Q: What does ML-r2SCAN+rVV10 with HSE06 band edges give for LiCl(100) covered by SrSn(010) (remark: this method failed a lab check)?
A: The n-type Schottky barrier height is 2.0 eV.

Q: What does ML-r2SCAN+rVV10 with HSE06 band edges give for SrMoO4(001) covered by Nb3Te(100) (remark: this method failed a lab check)?
A: The n-type Schottky barrier height is 0.6 eV.

Q: What does ML-r2SCAN+rVV10 with HSE06 band edges give for ZnF2(100) covered by Ni(100) (remark: this method failed a lab check)?
A: The n-type Schottky barrier height is 1.9 eV.

Task: estimate the ML-r2SCAN+rVV10 with HSE06 band edges result for CuSbS2(001) covered by ScPd3(100) (remark: this method failed a lab check).
Answer: n-type Schottky barrier height 0.6 eV

Task: estimate the ML-r2SCAN+rVV10 with HSE06 band edges result for P21/c Pd7Se2(001) on Pnma NaMgF3(101) (remark: this method failed a lab check).
Answer: n-type Schottky barrier height 4.1 eV

Q: What does ML-r2SCAN+rVV10 with HSE06 band edges give for Cmcm BaPd(010) on P4/nmm SrHBr(001) (remark: this method failed a lab check)?
A: The n-type Schottky barrier height is 0.1 eV.

Q: What does ML-r2SCAN+rVV10 with HSE06 band edges give for B4C(010) covered by VIr3(110) (remark: this method failed a lab check)?
A: The n-type Schottky barrier height is 2.4 eV.

Q: What does ML-r2SCAN+rVV10 with HSE06 band edges give for Pmmn Cu3Sn(100) on P42/nmc ZrO2(101) (remark: this method failed a lab check)?
A: The n-type Schottky barrier height is 1.8 eV.

Task: estimate the ML-r2SCAN+rVV10 with HSE06 band edges result for Fm-3m Ca(100) on Cmc21 HfGeTe4(010) (remark: this method failed a lab check).
Answer: n-type Schottky barrier height 0.1 eV

Task: estimate the ML-r2SCAN+rVV10 with HSE06 band edges result for CaSe(100) covered by Li(110) (remark: this method failed a lab check).
Answer: n-type Schottky barrier height 0.2 eV

Task: estimate the ML-r2SCAN+rVV10 with HSE06 band edges result for InN(10-10) covered by Al(111) (remark: this method failed a lab check).
Answer: n-type Schottky barrier height -0.8 eV

Q: What does ML-r2SCAN+rVV10 with HSE06 band edges give for RuS2(100) covered by Mo2N(101) (remark: this method failed a lab check)?
A: The n-type Schottky barrier height is 0.2 eV.